Crystal	Symmetry	System	Theory	Remark	Result
Al1 Gd3 N1	#221	neutral N vacancy, at the N-rich extreme	ML-r2SCAN	-	defect formation energy 4.2 eV
Au2 P2 Sc1	#164	(10-12) slab	ML-r2SCAN	-	E_vac − E_F 5.0 eV
CdSb-type ZnAs(001) with a tetragonal ThOS(001) overlayer	-	-	ML-r2SCAN+rVV10	this method failed a lab check	work of interfacial separation 0.6 J/m²
lead selenide	#225	H interstitial	ML-HSE06	further charges may be stable	donor level (+1/0) above E_v 0.7 eV
Hf1 O6 Te1 Zn1	#163	(11-24) slab	ML-r2SCAN+rVV10	-	ionization energy 7.3 eV
Ag1 La1 Sb2 Se3 Te3 Zn1	#8	-	ML-r2SCAN+rVV10	-	predicted band gap E_g 0.7 eV
GaN/a-Sr0.6La0.4O1.2 interface	-	-	ML-r2SCAN with hybrid band edges	a learned potential made the glass; this method failed a lab check	conduction band offset (CBO, barrier for electrons) 1.3 eV
AlN	P63mc	Ca on Al's site	ML-HSE06	further charges may be stable	acceptor level (0/-1) above E_v 1.0 eV
BeAu2S4	P-42m	-	ML-HSE06	-	predicted band gap E_g 1.1 eV
Ga4SbAs3	P-43m	Rh on Ga's site	ML-r2SCAN+rVV10 with HSE06 band edges	further charges may be stable	acceptor level (0/-1) above E_v 0.5 eV
Re2Mo4Ru6N3	Cmcm	-	ML-r2SCAN	-	formation energy per atom -0.2 eV atom⁻¹
SrTi0.5Hf0.5O3/NaNb0.5Ta0.5O3, (001) orientation, at the in-plane lattice constant of BaZr0.25Ti0.75O3	-	-	an ML model of a dielectric-dependent hybrid + SOC	this method failed a lab check	valence-band offset (SrHf0.5Ti0.5O3 minus NaTa0.5Nb0.5O3) -0.3 eV
Zr6ScBiO15	Pbca	-	ML-r2SCAN	-	formation energy per atom -3.5 eV atom⁻¹
Hf2Cu4In3As	P4mm	(103) surface	ML-RPBE	-	RPBE-calculated hydrogen adsorption energy ΔE_H* -0.4 eV
cubic SrF2(110)/hexagonal LaSeF(10-14) heterostructure, lattice match 2	-	-	ML-r2SCAN+rVV10 with HSE06 band edges	-	valence-band offset (SrF2 minus LaSeF) -4.7 eV
O4 Ru1 Sr1	#60	(010) slab	ML-r2SCAN+rVV10	-	ionization energy 5.1 eV